# Neural-network predictions

Within ML-r²SCAN+rVV10, ordered ZnCd₀.₅Hg₂.₅S₅ (space group I4mm) (temperature: 300 K) is found to have a lattice thermal conductivity κ_pure of isotopically pure material of 0.63 W/mK.

Within ML-HSE06, NpSr₂N₃ (space group Cmc2₁) is found to have an estimated bandgap energy of 1.98 eV.

Within ML-r²SCAN+rVV10, C12H16N2NiO8 (space group P-1) is found to have an effective hole mass of 10.8 m₀.

Within ML-r²SCAN with hybrid band edges, amorphous Si0.9P0.1O2.05 on SiGe (remark: a learned potential made the glass; this method failed a lab check) is found to have a CBO (insulator minus the semiconductor) of 3.64 eV.

Within ML-r2SCAN, Na₅B₂AsPbS₃O₇ (space group Cmc2₁) is found to have an effective hole mass of 4.6 m₀.

A neutral Cl vacancy defect in HgBaICl (space group P4/nmm) (in the chlorine-rich limit) was studied in ML-r²SCAN+rVV10, where its formation energy E_f equals 4.53 eV.

Within an ML model of a dielectric-dependent hybrid + SOC, Bi₀.₅La₀.₅ScO₃/Ba₀.₅Sr₀.₅Hf₀.₂₅Ti₀.₇₅O₃ on PrScO₃(001) (remark: this method failed a lab check) is found to have a valence-band offset (first layer minus the second layer) of 0.72 eV.

bilayer HfTeSe₄ was studied in ML-r²SCAN+rVV10 (remark: this method failed a lab check), where its W_sep equals 0.276 J m⁻².

Within ML-r²SCAN+rVV10, amorphous Al43Hf43Si14 oxide (remark: a learned potential made the glass) is found to have a mass density (ρ) of 6.12 g/cm^3.

Within ML-rev-vdW-DF2, PtGeIr2S4 (space group Cc) is found to have an estimated bandgap energy of 0.10 eV.

TcNaO₄ (space group I4₁/a) was studied in ML-HSE06, where its high-frequency relative permittivity equals 3.04.

Within ML-HSE06, ScSr₂TlO₅ (space group Ima2) is found to have an estimated bandgap energy of 2.40 eV.

a-S-Ge-Se (33 at.% Ge and 28 at.% Se, balance S) was studied in ML-r²SCAN+rVV10 (remark: a learned potential made the glass), where its elastic modulus equals 15.7 GPa.

The (411) surface of BaSr2SiO5 (space group I4/mcm) was studied in ML-r2SCAN, where its surface energy equals 1.06 J m⁻².

Within ML-r²SCAN+rVV10 with HSE06 band edges, hexagonal MnSb(10-10)/cubic Y₃Al₅O₁₂(110) (remark: this method failed a lab check) is found to have an electron injection barrier of 2.43 eV.

Within ML-r²SCAN+rVV10, Ag(001) on KBr(110) (remark: this method failed a lab check) is found to have an ideal work of separation of 0.41 J m⁻².

A Cu vacancy defect in InZn₃CuS₅ (space group P1) was studied in ML-r²SCAN with HSE06 band edges (remark: further charges may be stable), where its E(0/1−) - E_VBM equals 0.13 eV.

A neutral S vacancy defect in IrCrMgS₄ (space group Imma) (in the sulfur-rich limit) was studied in ML-r²SCAN+rVV10, where its formation energy E_f equals 3.20 eV.

Ni3Sb on H-terminated diamond(001) was studied in ML-r²SCAN with HSE06 band edges (remark: this method failed a lab check), where its electron injection barrier equals 4.91 eV.

Within ML-r2SCAN, crystalline Cd₃Nb in contact with a-ZrO₂, with 2 O/nm² at the interface (remark: a learned potential made the glass; this method failed a lab check) is found to have an effective work function of 3.99 eV.

InP/In₀.₆₂₅Al₀.₂₅Ga₀.₁₂₅P on GaAs(110) was studied in ML-HSE06 + SOC (remark: this method failed a lab check), where its valence-band offset (first layer minus the second layer) equals 0.29 eV.

Within ML-r²SCAN+rVV10, Na(110) on Li₂O(111) (remark: this method failed a lab check) is found to have an ideal work of separation of 0.20 J m⁻².

Within ML-r²SCAN+D3, a-Te-Ga (38 at.% Ga, balance Te) (remark: a learned potential made the glass) is found to have an estimated electronic band gap ignoring tail states of 1.26 eV.

A Ge antisite on the Sc site in pyrochlore Ge₂Sc₂O₇ was studied in ML-r²SCAN with HSE06 band edges (remark: further charges may be stable), where its E(1+/0) - E_VBM equals 3.73 eV.

VNbSi₄ (space group P2) was studied in ML-r2SCAN, where its compression modulus equals 184 GPa.

a-Sn-N (38 at.% N, balance Sn, 2.140 g/cm3) was studied in ML-r2SCAN (remark: a learned potential made the glass), where its static dielectric constant ε0 equals 22.1.

an IrO₂(110) contact to 1L MoSSe (Se side down) was studied in ML-r²SCAN+rVV10, where its Wad (unrelaxed) equals 0.49 J m⁻².

Ta₄BTe₅ (space group C2/m) was studied in ML-r2SCAN, where its shear modulus of elasticity equals 38.3 GPa.

Within ML-r2SCAN, the (012) surface of Lu3CoO6 (space group P-1) (from the bulk band edges) is found to have an ionization energy of 6.04 eV.

NiBi2 on α-Ga2O3(11-20) was studied in ML-r²SCAN with HSE06 band edges (remark: this method failed a lab check), where its electron injection barrier equals 0.69 eV.

Within ML-r²SCAN+rVV10, LiCuIn2Te2Se2 (space group C2) (at 300 K) is found to have a lattice thermal conductivity κ_pure of isotopically pure material of 4.8 W/mK.

Within ML-r2SCAN, CaCu₄SnO₁₇As₄ (space group C2) (remark: without LO-TO splitting) is found to have a highest optical phonon frequency at Γ of 892 1/cm.